Surrogate-model predictions

## tetragonal Sr<sub>2</sub>TiO<sub>4</sub>(001) deposited on NaCl-type KH(110)
ML-estimated r2SCAN+rVV10 results
W<sub>sep</sub>: 0.49 J/m2

## cubic LaPb<sub>3</sub>(111) deposited on cubic GeTe(111)
ML-estimated r2SCAN+rVV10 results
remark: this method failed a lab check: work of separation
W<sub>sep</sub>: 0.86 J/m2

## inverse perovskite Ti<sub>3</sub>AlN(111) deposited on quartz-type AlAsO<sub>4</sub>(0001)
ML-estimated r2SCAN+rVV10 results
remark: this method failed a lab check: work of separation
W<sub>sep</sub>: 3.76 J/m2

## I4/mcm Ni2B(101) on Cmcm NiB(111)
ML-estimated r2SCAN+rVV10 results
W<sub>sep</sub>: 4.76 J/m2

## orthorhombic Fe<sub>3</sub>Al<sub>2</sub>Si<sub>4</sub>(001) deposited on monoclinic TaSe<sub>3</sub>(10-1)
ML-estimated r2SCAN+rVV10 results
W<sub>sep</sub>: 1.48 J/m2

## cubic RbI(110) deposited on monoclinic SrAl<sub>4</sub>O<sub>7</sub>(001)
ML-estimated r2SCAN+rVV10 results
W<sub>sep</sub>: 0.69 J/m2

## rhombohedral KNdTe<sub>2</sub>(0001) deposited on hexagonal LiO(10-12)
ML-estimated r2SCAN+rVV10 results
W<sub>sep</sub>: 0.83 J/m2

## hexagonal Be(0001) deposited on rhombohedral CdCl<sub>2</sub>(0001)
ML-estimated r2SCAN+rVV10 results
remark: this method failed a lab check: work of separation
W<sub>sep</sub>: 0.14 J/m2